{"compound": "NiTe2 contact to Sb2Te3 monolayer", "method": "ML-r2SCAN+rVV10", "unrelaxed separation energy per unit area [J/m2]": 0.31}
{"compound": "Pb(100) contact to ZrSe3 monolayer", "method": "ML-r2SCAN+rVV10", "unrelaxed separation energy per unit area [J/m2]": 0.72}